None of the values below was calculated or measured; each is a machine-learned estimate of what the named method would yield. Some random noise has been added.

Surrogate HSE06 predicts the pairing energy (energy cost of separating the pair) for neutral pair from neutral constituents for Fe_i-Sc_Si in sinoite (Si2N2O) to be about 5.44 eV.
Note that the surrogate r2SCAN+rVV10 relaxed separation work (lower of the values for leaving the impurity on the film or on the substrate) for an overlayer of Mg(0001) on LiF(110) (rock salt type) with nitrogen impurities at 3.8e14 cm⁻² at the buried interface (remark: this method failed a lab check: a work of adhesion's change between two substrates) is 0.9 J/m2.
What does surrogate HSE06 give for the binding energy (positive if they attract) (between neutral defects) of a nearest-neighbor Cu$_\text{i}$–P$_\text{Sc}$ pair in cubic Sc$_{2}$O$_{3}$? 2.3 eV.
For a vacancy of O next to As on Al's site in rhombohedral LaAlO3 (R-3c), surrogate HSE06 gives the complex binding energy (neutral pair from neutral constituents, positive means attraction) as 2.1 eV.
